Estimates for ideal, clean interfaces

I4/mcm KN3(112) on I-42d AgAlSe2(110)
functional: ML-estimated r2SCAN+rVV10
work of separation: 0.62 J/m²

La(001)–ThO2(111) interface
functional: ML-estimated r2SCAN+rVV10
remark: this method failed a lab check: a work of adhesion's change between two substrates
work of separation: 1.28 J/m²

cubic Pt(100)/monoclinic TiS3(10-1) junction
functional: ML-estimated r2SCAN+rVV10
remark: this method failed a lab check: work of separation
work of separation: 1.97 J/m²

P21/c TaON(11-1) on Pnma SrZnO2(101)
functional: ML-estimated r2SCAN+rVV10
work of separation: 1.44 J/m²

cubic FeRh(100)/cubic CaO(100) junction
functional: ML-estimated r2SCAN+rVV10
remark: this method failed a lab check: work of separation
work of separation: 1.93 J/m²

Sr(001)–Re-terminated ReB2(0001) interface
functional: ML-estimated r2SCAN+rVV10
remark: this method has passed no lab check, and failed one on pairs that react
work of separation: 1.91 J/m²

cubic CoSi(110)/cubic ScB12(110) junction
functional: ML-estimated r2SCAN+rVV10
work of separation: 3.41 J/m²

rhombohedral LiPb(10-11)/cubic Fe(100) junction
functional: ML-estimated r2SCAN+rVV10
work of separation: 2.22 J/m²

Rh(001)–MgAl2O4(001) interface
functional: ML-estimated r2SCAN+rVV10
remark: this method failed a lab check: a work of adhesion's change between two substrates
work of separation: 1.21 J/m²

I41/amd Sn(110) on P4/nmm BaHI(001)
functional: ML-estimated r2SCAN+rVV10
remark: this method failed a lab check: work of separation
work of separation: 0.24 J/m²

rhombohedral Ti8C5(01-15)/hexagonal Ti(0001) junction
functional: ML-estimated r2SCAN+rVV10
work of separation: 4.34 J/m²

orthorhombic Ir3Si4(100)/orthorhombic Bi2GeO5(100) junction
functional: ML-estimated r2SCAN+rVV10
remark: this method failed a lab check: work of separation
work of separation: 2.51 J/m²

cubic Tl2PtCl6(111)/trigonal MgI2(0001) junction
functional: ML-estimated r2SCAN+rVV10
work of separation: 0.22 J/m²

tetragonal MoO2(100)/cubic V3Ge(100) junction
functional: ML-estimated r2SCAN+rVV10
work of separation: 3.37 J/m²

cubic V3Sn(110)/tetragonal InBi(001) junction
functional: ML-estimated r2SCAN+rVV10
work of separation: 2.92 J/m²

orthorhombic Ca2Ge(100)/cubic Li3Sb(100) junction
functional: ML-estimated r2SCAN+rVV10
work of separation: 1.48 J/m²

cubic Ti3AlC(110)/cubic Nb3Ge(110) junction
functional: ML-estimated r2SCAN+rVV10
work of separation: 5.29 J/m²

I-4 ZnGa2Se4(100) on Cmc21 Bi2SiO5(100)
functional: ML-estimated r2SCAN+rVV10
work of separation: 0.83 J/m²

I4/mmm In(101) on C2/m Gd3BiO3(001)
functional: ML-estimated r2SCAN+rVV10
remark: this method failed a lab check: work of separation
work of separation: 0.84 J/m²

orthorhombic ZrGe2(021)/cubic ZrRh3(110) junction
functional: ML-estimated r2SCAN+rVV10
work of separation: 3.77 J/m²

tetragonal Ni2B(101)/cubic CaF2(111) junction
functional: ML-estimated r2SCAN+rVV10
remark: this method failed a lab check: work of separation
work of separation: 0.77 J/m²

cubic LaH2(111)/hexagonal CoSn(10-10) junction
functional: ML-estimated r2SCAN+rVV10
work of separation: 2.05 J/m²

tetragonal ZnSnP2(100)/cubic CeO2(110) junction
functional: ML-estimated r2SCAN+rVV10
work of separation: 0.73 J/m²

hexagonal NbB2(10-11)/hexagonal GaN(10-10) junction
functional: ML-estimated r2SCAN+rVV10
remark: this method failed a lab check: work of separation
work of separation: 1.73 J/m²

Fm-3m PtSn2(110) on P42/mnm MoO2(100)
functional: ML-estimated r2SCAN+rVV10
work of separation: 0.62 J/m²

cubic LiF(100)/orthorhombic Ca3Ti2O7(100) junction
functional: ML-estimated r2SCAN+rVV10
work of separation: 0.73 J/m²

orthorhombic Pt2Ge3(100)/orthorhombic AgCu2PS4(110) junction
functional: ML-estimated r2SCAN+rVV10
remark: this method failed a lab check: work of separation
work of separation: 1.13 J/m²

hexagonal Hf(10-10)/orthorhombic ZnCl2(100) junction
functional: ML-estimated r2SCAN+rVV10
remark: this method failed a lab check: work of separation
work of separation: 2.05 J/m²

monoclinic Ga2Se3(010)/trigonal Si3N4(10-10) junction
functional: ML-estimated r2SCAN+rVV10
work of separation: 1.7 J/m²

orthorhombic NiSb2(010)/cubic HfN(100) junction
functional: ML-estimated r2SCAN+rVV10
work of separation: 1.59 J/m²

cubic SrTl(110)/tetragonal PbTiO3(210) junction
functional: ML-estimated r2SCAN+rVV10
remark: this method failed a lab check: work of separation
work of separation: 1.67 J/m²

Pd(001)–β-silicon nitride-type Si3N4(10−10) interface
functional: ML-estimated r2SCAN+rVV10
remark: this method failed its lab check
work of separation: 2.58 J/m²